A machine-learned model estimated all of the following values to approximate the stated functional; they are not calculations or measurements. Some random noise has been added.

For a film of Cu(111) on calcium hexaboride-type YB$_6$(111) with 1.0e15 atoms/cm² of N at the interface (remark: this method has passed no lab check, and failed one on pairs that react), the relaxed separation work at the estimated r2SCAN+rVV10 level of theory is 1.4 J/m².
System: Rh(111) on TiO$_2$(110) (rutile type) with 3.9e14 atoms/cm² of H between them (remark: this method failed a lab check: a work of adhesion's change between two substrates); functional: estimated r2SCAN+rVV10; work of adhesion (energy per area to part the interface into relaxed surfaces, leaving the impurity where the energy is lower): 1.2 J/m².
For Ir(001) bonded to zircon-type YVO$_4$(100) with Zr at a coverage of 0.67 ML in between (remark: this method failed a lab check: a work of adhesion's change between two substrates), we find the estimated r2SCAN+rVV10 relaxed interfacial work of separation to be about 2.1 J/m².
In the estimated r2SCAN+rVV10 description of the Ag(001)/Si-terminated A15-type V$_3$Si(111) boundary decorated with C impurities at 5.3e14 cm⁻² (remark: this method has passed no lab check, and failed one on pairs that react), the film-substrate work of separation (including relaxation, with the impurity remaining on the surface where it is more stable) is 1.87 J/m².
For an interface holding Si at 8.7 atoms per nm² between Tl(0001) and aluminium diboride-type MgB$_2$(10$\bar{1}$1) (remark: not checked against measurements), the estimated DFT (r2SCAN) relaxed separation energy per unit area is 1.02 J/m².
Using estimated r2SCAN+rVV10, we find that the interfacial work of separation (both surfaces relaxed, impurity retained by the one that binds it more strongly) for an overlayer of NiAl(110) on Sc-terminated aluminium diboride-type ScB$_2$(11$\bar{2}$1) with Ti at an areal density of 8.4 nm^-2 at the buried interface (remark: this method has passed no lab check, and failed one on pairs that react) is about 3.7 J/m².
Entry for an interface holding a sheet density of 1.0e15 S atoms per cm² between TiN(001) and FeB-type TiB(210) (remark: this method has passed no lab check, and failed one on pairs that react): estimated r2SCAN+rVV10 work of separation (relaxed separated slabs minus the joined interface, per unit area, with the impurity on its preferred side) = 1.2 J/m².
The estimated r2SCAN+rVV10 value of the relaxed separation work (lower of the values for leaving the impurity on the film or on the substrate) for Nb(110) on rock salt-type MgO(001) with S at 0.89 monolayer coverage trapped beneath the film (remark: this method failed a lab check: a work of adhesion's change between two substrates) is 0.86 J/m².
Question: For an overlayer of Ni(001) on TiO2-terminated cubic perovskite-type SrTiO$_3$(001) with S at a dose of 2.6e14 cm^-2 at the buried interface (remark: not checked against measurements), what is the relaxed separation energy per unit area in estimated DFT (r2SCAN)? Answer: about 0.2 J/m².
For the separation energy per unit area (after relaxation, impurity kept on the side that minimizes the energy) of α-MoB-type MoB(112) coated with Ag(111), with Cl at 3.5 atoms per nm² at the boundary (remark: not checked against measurements), estimated DFT (r2SCAN) yields 0.5 J/m².
The table lists the estimated DFT (r2SCAN) relaxed interfacial work of separation for the Bi(0001)/molybdenum disilicide-type MoSi$_2$(101) stack with H at 6.0 atoms per nm² between the layers (remark: not checked against measurements) as 0.26 J/m².
With the estimated DFT (r2SCAN) functional, the interfacial work of separation (both surfaces relaxed, impurity retained by the one that binds it more strongly) for Bi(0001) in contact with TaN-terminated TaN(10$\bar{1}$1) (tungsten carbide type) across an interface containing 6.9 atoms/nm² of O (remark: not checked against measurements) works out to 0.06 J/m².
We report the estimated DFT (r2SCAN) separation energy per unit area (after relaxation, impurity kept on the side that minimizes the energy) for a layer of Ag(001) on a substrate of rock salt-type TiN(110) with 10.6 atoms of H per square nanometre sandwiched between them (remark: not checked against measurements) as about 0.99 J/m².
Evaluating the relaxed film-substrate work of separation for Cu(111) on Ga$_2$O$_3$(010) (β-gallia type) with B at an areal density of 10.2 nm^-2 between them (remark: not checked against measurements) with estimated DFT (r2SCAN) gives 1.8 J/m².
Evaluating the work of adhesion (energy per area to part the interface into relaxed surfaces, leaving the impurity where the energy is lower) for a film of Pd(111) on S-terminated 211 MAX-type Ti$_2$SC(0001) with 1.6e14 atoms/cm² of Mg at the interface (remark: this method has passed no lab check, and failed one on pairs that react) with estimated r2SCAN+rVV10 gives 1.8 J/m².
The estimated DFT (r2SCAN) number for the relaxed work of separation (cost per unit area of detaching the film, with the impurity on the more favourable face) of the Os(0001)/B-terminated aluminium diboride-type ScB$_2$(0001) junction incorporating an amount of Al equivalent to 2/3 ML (remark: not checked against measurements) is 3.9 J/m².
In the case of a film of Ni(111) on TaN(001) (rock salt type) with 4.2 atoms of N per square nanometre at the interface (remark: this method has passed no lab check, and failed one on pairs that react), the interfacial work of separation (both surfaces relaxed, impurity retained by the one that binds it more strongly) from estimated r2SCAN+rVV10 is 3.5 J/m².
